| Compound | Space group | System | Method | Remark | Result |
|---|---|---|---|---|---|
| non-crystalline Zn$_{0.41}$Ti$_{0.4}$Ge$_{0.19}$O$_{1.59}$ | - | - | ML-r2SCAN+rVV10 | a learned potential made the glass | density ρ 4.62 g/cc |
| amorphous Si41Y30Sc29 oxynitride with 5% N | - | - | an ML model of a learned potential | - | density ρ 3.72 g/cc |
| Ba$_{3}$Zn$_{2}$Ge$_{2}$ | C2/m | (20-1) facet | ML-r²SCAN | - | γ$_{surf}$ 0.46 J/m² |
| TiPt$_{2}$Zn$_{2}$ | C2/m | (110) facet | ML-r²SCAN | - | work function φ 4.40 eV |
| CaPdF$_{6}$ | R-3 | - | ML-r2SCAN+U and HSE06 | - | electronic part of the relative permittivity (ε$_{el}$) 2.45 |
| Ga$_{2}$GeTe | I-42d | (110) facet | ML-r²SCAN | - | r2SCAN E$_{ad}$(NH$_{3}$) -0.86 eV |
| B2 PrMg (100) deposited on α-B$_{6}$O (10-11), lattice match 2 | - | - | ML-r2SCAN+rVV10 with HSE06 band edges | this method failed a lab check; 4f levels left out | Schottky barrier height for electrons 0.96 eV |
| LaCo$_{2}$Ge$_{2}$ | I4/mmm | (105) facet | ML-r²SCAN | - | work function φ 3.48 eV |
| Y$_{5}$Cr$_{4}$Fe | P4/mmm | - | ML-r²SCAN | - | unscreened plasma frequency 2.42 eV |
| AgInTiSe$_{4}$ | Imma | - | ML-r2SCAN and r2SCAN+rVV10 | - | low-frequency dielectric constant 46.0 |
| MnW$_{7}$ | P4/mmm | (113) facet | ML-r²SCAN | - | γ$_{surf}$ 3.52 J/m² |
| Sr$_{4}$Ta$_{2}$O$_{9}$ | P6$_{3}$/m | Ti incorporated on the Ta sublattice | ML-HSE06 | further charges may be stable | (0/-1) charge transition level above the VBM 1.44 eV |
| K$_{2}$LaReN$_{4}$ | I-4 | - | ML-r²SCAN | - | hole eff. mass 4.0 m0 |
| BaLiSb | P6$_{3}$/mmc | missing Ba atom | ML-r2SCAN+rVV10 with HSE06 band edges | further charges may be stable | (0/-1) charge transition level above the VBM 0.00 eV |
| TiNbGe | I4/mmm | (101) facet | ML-r²SCAN | - | γ$_{surf}$ 2.36 J/m² |
| ordered Al$_{0.5}$Ga$_{0.5}$ZnAg$_{8}$Rh | C2/m | - | ML-r²SCAN | - | unscreened plasma frequency 5.33 eV |
| Ca2GaGe2 | P4/mbm | - | ML-r²SCAN | - | unscreened plasma frequency 3.81 eV |
| monolayer α-In2Se3 (octahedral In down) on Al(100) | - | - | ML-r2SCAN+rVV10 with HSE06 band edges | this method failed a lab check | Schottky barrier height for electrons -0.01 eV |
| CuHgFeS3 | C2 | neutral S vacancy, S-rich | ML-r2SCAN+rVV10 | - | ΔE$_{f}$ 1.83 eV |
| YPa2Ni3 | P-1 | - | ML-r2SCAN, from the Fermi surface | - | mean free-carrier plasma frequency ω$_{pl}$ 2.13 eV |
| Ho$_{4}$Ge$_{3}$HIr$_{3}$Rh | Aea2 | - | ML-r²SCAN | - | K$_{0}$ 140 GPa |
| In$_{2}$Te$_{3}$ | I4$_{1}$md | N incorporated on the Te sublattice | ML-HSE06 | further charges may be stable | (0/-1) charge transition level above the VBM 0.49 eV |
| ZnAlF$_{5}$ | C2/c | - | ML-r²SCAN | - | estimated band gap 6.22 eV |
| rhombohedral Sr$_{2}$NBr (0001) on top of hexagonal MoSe$_{2}$ (0001) | - | - | ML-r2SCAN+rVV10 with HSE06 band edges | - | valence band discontinuity ΔE$_{v}$ (positive if higher in the film) -0.55 eV |
| Pt$_{2}$Ga$_{9}$ | Pc | - | ML-GGA-PBEsol | - | ρ(300 K) 45.3 μΩ cm |
| Hf$_{2}$Al$_{2}$GePd$_{8}$Pt$_{4}$ | R-3m | (01-18) facet | ML-RPBE | - | RPBE ΔE$_{ads}$(*N) 0.22 eV |
| RbNa$_{2}$AgS$_{2}$O$_{8}$ | P3 | - | ML-r²SCAN | - | formation energy -1.75 eV atom⁻¹ |
| Mn$_{9}$BiTe$_{3}$I$_{2}$ | C2/m | - | ML-r²SCAN | - | shear modulus μ 10.3 GPa |
| GaP/Al$_{0.5}$Ga$_{0.5}$As$_{0.75}$P$_{0.25}$ heterostructure, strained to GaAs (001) | - | - | ML-HSE06 with spin–orbit coupling | this method failed a lab check | conduction band discontinuity ΔE$_{c}$ (positive if higher in the second layer) 0.21 eV |
| Zr$_{2}$Zn$_{6}$Ir | Ima2 | (011) facet | ML-r²SCAN | - | work function φ 4.26 eV |
| ErMoO$_{4}$Br | C2 | missing O atom, in the growth that favours it most | ML-r2SCAN with HSE06 band edges | further charges may be stable | formation energy with the Fermi level at midgap 1.71 eV |
| ZnBeS$_{2}$ | Cm | at 300 K | ML-r²SCAN | - | isotope-pure lattice thermal conductivity (LTC) 21.2 W/(m K) |